These calculated values have been blurred a little, so none is exact.

For the Si-on-Si0.75Ge0.25(001) heterojunction with Be incorporated on an interfacial Ge or Si lattice site (1.66×10¹⁴ per cm²) (remark: the alloy is an ordered stand-in), the segregation energy (from the interior of Si0.75Ge0.25) expected from approximate HSE06 is about 0.04 eV.
The approximate HSE06 functional places the segregation energy (from the interior of Al0.5Ga0.5As) for interfacial As-site C in the Al0.5Ga0.5As/GaAs(001) heterostructure (1.56×10¹⁴ per cm²) at -0.1 eV.
We report the approximate r2SCAN segregation energy (from the interior of Si) for the Si0.75Ge0.25/Si(110) heterojunction with Bi on an interfacial Ge or Si site (1.19×10¹⁴ per cm²) (remark: the alloy is an ordered stand-in) as 0.0 eV.
For Fe substituting for Al, Ga or In at the In0.5Al0.5P/In0.5Ga0.5P(001) interface (1.55×10¹⁴ per cm²), we find the approximate r2SCAN segregation energy (from the interior of In0.5Ga0.5P) to be 0.01 eV.
The approximate HSE06 functional places the segregation energy (from the interior of GaN) for C in place of N at the interface of In0.25Ga0.75N on GaN(0001) (2.85×10¹⁴ per cm²) at -0.17 eV.
Method: approximate HSE06; property: segregation energy (from the interior of Si); structure: the Si0.5Ge0.5/Si(001) heterojunction with Al on an interfacial Ge or Si site (1.69×10¹⁴ per cm²) (remark: the alloy is an ordered stand-in); value: -0.36 eV.
Approximate HSE06 predicts the segregation energy (from the interior of Al0.25Ga0.75As) for Al0.25Ga0.75As on GaAs(001) with H incorporated interstitially at the interface (1.56×10¹⁴ per cm²) to be -0.07 eV.
[approximate r2SCAN] The segregation energy (from the interior of Si) for substitutional In on the Si site at the GaP/Si(001) interface (0.84×10¹⁴ per cm²) is -0.9 eV.
The approximate r2SCAN prediction for the segregation energy (from the interior of Si0.75Ge0.25) of Li as an interstitial at the interface of Si0.75Ge0.25 on Si(110) (1.19×10¹⁴ per cm²) (remark: the alloy is an ordered stand-in) is 0.0 eV.
The segregation energy (from the interior of In0.5Al0.5P) that approximate r2SCAN assigns to interfacial P-site Se in the In0.5Al0.5P/In0.5Ga0.5P(001) heterostructure (0.78×10¹⁴ per cm²) is about -0.07 eV.
Applied to Se incorporated on As or P sites at the In0.5Al0.5As/InP(001) heterojunction interface (1.43×10¹⁴ per cm²), approximate HSE06 gives the segregation energy (from the interior of InP) as -0.05 eV.
Turning to Zn incorporated on Al or Ga sites at the Al0.5Ga0.5As/GaAs(001) heterojunction interface (1.56×10¹⁴ per cm²), the approximate r2SCAN segregation energy (from the interior of Al0.5Ga0.5As) amounts to about -0.12 eV.
What does approximate r2SCAN give for the segregation energy (from the interior of Si) of substitutional Zn on Ge or Si sites at the Ge/Si(001) interface (0.84×10¹⁴ per cm²)? -0.9 eV.
According to approximate HSE06, the segregation energy (from the interior of In0.5Ga0.5P) for Cd substituting for Al, Ga or In at the In0.5Al0.5P/In0.5Ga0.5P(001) interface (1.55×10¹⁴ per cm²) equals about 0.01 eV.
Here the segregation energy (from the interior of Si) for the Si-on-Si0.75Ge0.25(001) heterojunction with Sn incorporated on an interfacial Ge or Si lattice site (0.41×10¹⁴ per cm²) (remark: the alloy is an ordered stand-in) is given by approximate r2SCAN as about -0.05 eV.
